| Formula | Symmetry | Case | Method | Remark | Result |
|---|---|---|---|---|---|
| SbAsS3 | Pnma | - | ML-r2SCAN+rVV10 | - | ΔEf -0.20 eV per atom |
| film of Pb (001) on orthorhombic perovskite-structured YAlO3 (001) | - | - | ML-r2SCAN+rVV10 | this method failed a lab check | ideal work of separation (W_sep) 0.53 J m-2 |
| (10-13) Ta3GeN2 surface | P63/mmc | - | ML-r²SCAN | - | surface energy σ 1.32 J m-2 |
| KSb | P21/c | - | ML-HSE | - | estimated band gap 1.26 eV |
| film of Sr (111) on rock salt-structured ZrC (110) | - | - | ML-r2SCAN+rVV10 | this method failed a lab check | ideal work of separation (W_sep) 2.40 J m-2 |
| Ca3BiN (110)/RuTe2 (110) stack, coincidence cell 2 | - | - | ML-r2SCAN+rVV10 | this method failed a lab check | separation work 1.10 J m-2 |
| YAlSnO6 | Cc | - | ML-r2SCAN+U | - | mh* 5.0 m₀ |
| HoMg (100)/Na3As (10-10) | - | - | ML-r2SCAN+rVV10 with HSE06 band edges | this method failed a lab check; 4f levels left out | ΦBn -0.49 eV |
| Ba6Tm2Pt2S7 | P-1 | - | ML-r²SCAN | - | compression modulus 52 GPa |
| La2Co3SbAs3 | I-4m2 | - | ML-r²SCAN | - | bare plasma frequency ωpl 3.00 eV |
| HfMo2 (100)/RuAs2 (101) | - | - | ML-r2SCAN+rVV10 with HSE06 band edges | this method failed a lab check | ΦBn 0.48 eV |
| BN (boron nitride) | P63/mmc | Si_N | ML-HSE | further charges may be stable | (0/+) charge transition level above the VBM 2.23 eV |
| film of Pb (111) on CrB-structured TaB (111) | - | - | ML-r2SCAN+rVV10 | this method failed a lab check | ideal work of separation (W_sep) 1.82 J m-2 |
| YMg3ScCu4 | P2 | - | ML-r²SCAN | - | compression modulus 72 GPa |
| NiGa2Se4 | C2 | interstitial Se, in the growth that favours it most | ML-r2SCAN+rVV10 with HSE06 band edges | further charges may be stable | defect formation energy at mid-gap 1.73 eV |
| a-Se-Te-Sb (41 at.% Te and 15 at.% Sb, balance Se) | - | - | an ML model of a learned potential | - | mass density ρm 5.31 g/cc |
| a-SiO2–ZnCo interface | - | - | ML-r²SCAN | a learned potential made the glass; this method failed a lab check | eWF 3.88 eV |
| single-layer GeS in contact with Pt (110) | - | - | ML-r2SCAN+rVV10 with HSE06 band edges | this method failed a lab check | ΦBn 1.02 eV |
| LuNbO4 (lutetium niobate) | I41/a | Lu_i | ML-HSE | further charges may be stable | (-/0) charge transition level above the VBM 4.73 eV |
| (111) Ba4Ge4O11 surface | Pmc21 | from the bulk band edges | ML-HSE | - | ionization potential (IP) 5.07 eV |
| GaSnTe3 (2L) | - | - | ML-r2SCAN+rVV10 | this method failed a lab check | interfacial work of separation 0.286 J m-2 |
| TlAg(SeO4)2 | C2/m | - | ML-HSE | - | clamped-ion dielectric permittivity ε(∞) 3.40 |
| a-SiO2–largely disordered AlBa interface | - | - | ML-r²SCAN | a learned potential made the glass | work of separation W_sep without relaxation 2.42 J m-2 |
| Ag2ZnGeS4 | I-4 | at 300 K | ML-r²SCAN | - | lattice contribution to thermal conductivity in the isotopically pure limit 0.70 W/mK |